These calculated values have been blurred a little, so none is exact.

Property: hole barrier from the first layer into the second; system: an aluminum arsenide/GaPSb (Sb fraction 0.25) heterostructure, pseudomorphic on GaAs(001); approximate HSE06 + SOC value: about -0.64 eV.
Applied to a BaZr0.75Ti0.25O3/Sr0.5Pb0.5SnO3 heterostructure, pseudomorphic on BaZr0.75Ti0.25O3(001), approximate dielectric-dependent hybrid + SOC gives the hole barrier from the first layer into the second as about -0.33 eV.
What does approximate HSE06 + SOC give for the hole barrier from the first layer into the second of an indium arsenide/InAsSb (Sb fraction 0.25) heterostructure, pseudomorphic on GaSb(001)? -0.2 eV.
For the hole barrier from the first layer into the second of a β-(In0.25Ga0.75)2O3/β-(In0.125Ga0.875)2O3 heterostructure, pseudomorphic on β-In0.5Ga1.5O3(−201) (remark: this method failed a lab check: barrier for holes), approximate dielectric-dependent hybrid + SOC yields about 0.09 eV.
According to approximate HSE06 + SOC, the hole barrier from the first layer into the second for a SiGe (Ge fraction 0.40625)/SiSn (Sn fraction 0.125) heterostructure, pseudomorphic on Ge(001) equals about 0.34 eV.
Entry for In0.625Al0.375P/In0.0625Al0.75Ga0.1875As on GaAs(110): approximate HSE06 + SOC hole barrier from the first layer into the second = about -0.28 eV.
Approximate HSE06 + SOC hole barrier from the first layer into the second for an AlGaAs (Al fraction 0.875)/gallium arsenide heterostructure, pseudomorphic on GaAs(001): -0.44 eV.
Density functional theory with approximate HSE06 + SOC puts the hole barrier from the first layer into the second for GaAs/Al0.8125Ga0.1875As on GaAs(110) at 0.38 eV.
In the approximate HSE06 + SOC description of In0.375Ga0.625As/In0.1875Al0.4375Ga0.375As on In0.375Ga0.625As(001), the hole barrier from the first layer into the second is about 0.29 eV.
